Rough figures, taken from calculations and perturbed at random

crystal  symmetry  system  functional  remark  result
4H-silicon carbide  -  As at the Si position paired with a H interstitial  approximate hybrid DFT (HSE06)  -  binding energy (positive if they attract) (Fermi level at the conduction band's bottom) 0.34 eV
monoclinic zirconia  #14  Hf at the Zr position paired with Sc at the Zr position  approximate hybrid DFT (HSE06)  -  binding energy (positive if they attract) (Hf_Zr(0) + Sc_Zr(-1) → Hf_Zr–Sc_Zr(-1)) 0.05 eV
β-Ga2O3  C2/m  N on O's site next to N on O's site  approximate hybrid DFT (HSE06)  -  binding energy (positive if they attract) (N_O(+1) + N_O(+1) → N_O–N_O(+2)) 2.62 eV
monoclinic hafnium oxide  -  Sc at the Hf position paired with Ti at the Hf position  approximate hybrid DFT (HSE06)  the host may rearrange around Sc_Hf(+1)  binding energy (positive if they attract) (Fermi level at the host's own trapped hole's level) 0.06 eV
HfZrO₄ (HZO)  #7  Y at the Zr position, ordered alloy structure  approximate hybrid DFT (HSE06)  the host may rearrange around Y_Zr(+1)  transition level above valence band (+1/0) -0.01 eV
wurtzite gallium nitride  #186  Ge at the Ga position paired with a native N interstitial  approximate hybrid DFT (HSE06)  -  binding energy (positive if they attract) (Ge_Ga(+1) + N_i(-1) → Ge_Ga–N_i(0)) 1.11 eV
sapphire (alumina)  -  La at the Al position paired with a Cu interstitial  approximate hybrid DFT (HSE06)  La_Al–Cu_i(+4) may not be converged  binding energy (positive if they attract) (La_Al(+1) + Cu_i(+3) → La_Al–Cu_i(+4)) -0.72 eV
w-aluminum nitride  -  O at the N position paired with a missing N atom  approximate hybrid DFT (HSE06)  -  transition level above valence band (+2/+1) 3.28 eV